Machine-learning estimates for known or invented materials (not calculations).

formula	method	remark	modulus of elasticity in tension [GPa]
Ge-Pt-Si-Cu glass (20 at.% Pt, 19 at.% Si and 5 at.% Cu, balance Ge)	ML-r²SCAN	a learned potential made the glass; the modulus is about 15% above a fully relaxed glass's	87
amorphous Si69Y26B5 oxide	ML-r2SCAN+rVV10	a learned potential made the glass	73
amorphous K43Si32Na25 oxide	ML-r2SCAN+rVV10	a learned potential made the glass	36.6
Mo-Si-Ba glass (19 at.% Si and 7 at.% Ba, balance Mo)	ML-r²SCAN	a learned potential made the glass; the modulus is about 15% above a fully relaxed glass's	133
zinc tin tantalum zirconium oxide glass (Zn0.61Sn0.16Ta0.12Zr0.11O1.45)	ML-r2SCAN+rVV10	a learned potential made the glass	107
aluminum silicon magnesium oxide glass (Al0.65Si0.31Mg0.04O1.635)	ML-r2SCAN+rVV10	a learned potential made the glass	118
S-Si-Ge glass (24 at.% Si and 19 at.% Ge, balance S)	ML-r2SCAN+rVV10	a learned potential made the glass	19.0
S-Ti-Te glass (29 at.% Ti and 17 at.% Te, balance S)	ML-r2SCAN+rVV10	a learned potential made the glass	39.8
Ti-Na-Cu glass (24 at.% Na and 14 at.% Cu, balance Ti)	ML-r²SCAN	a learned potential made the glass; the modulus is about 15% above a fully relaxed glass's	46.2
Ti-Zr-W glass (31 at.% Zr and 20 at.% W, balance Ti)	ML-r²SCAN	a learned potential made the glass; the modulus is about 15% above a fully relaxed glass's	84
amorphous Si46Al37Y17 oxide	ML-r2SCAN+rVV10	a learned potential made the glass	93
hafnium calcium phosphorus oxide glass (Hf0.67Ca0.26P0.07O1.775)	ML-r2SCAN+rVV10	a learned potential made the glass	115